Surrogate-model predictions

| Formula | Theory | Remark | Interfacial work of separation [J m⁻²] |
|---|---|---|---|
| Ni2In3(01-11) covered by VB(010) | estimated r2SCAN+rVV10 | - | 3.75 |
| R-3c Ni3C(10-14) on C2/c Y2GeO5(20-1) | estimated r2SCAN+rVV10 | this method failed a lab check: work of separation | 1.45 |
| KCl(110) covered by Zr5Te4(110) | estimated r2SCAN+rVV10 | this method failed a lab check: work of separation | 0.42 |
| α-W(111) covered by HfIr3(110) | estimated r2SCAN+rVV10 | - | 6.66 |